Estimates, from a fitted model

For each compound: ML-estimated Debye temperature Θ_D [K]; ML-estimated thermal conductivity λ [W/m·K]
Fe0.06Cu0.94 | 338 118
Sr3Co7As7 | 268 13.4
Fe0.6Ni0.4B (Pnma) | 694 12.6
TlDyCu4 (F-43m) | 273 1.91
La2Ir2O7 | 391 3.16
Ca2MgZn2As2O2 | 340 2.18
BaSrAl2SiNi2 | 275 12.0
Ni2.8Mn0.2P2O8 (P21/c) | 573 4.65
AlNi4Au2 | 286 33.8
CaGd2NiTe5 | 190 0.90
TaSb0.06Te5Pd0.94 | 160 18.7
Cr0.44B2W0.56 (P6_3/mmc) | 687 33.7
LaPdGe3 | 278 23.9
LaP12Pd4 | 405 4.94
TaFe1.23Te2.25Se0.75 | 185 1.85
YCu2Bi2S2O4 | 259 1.43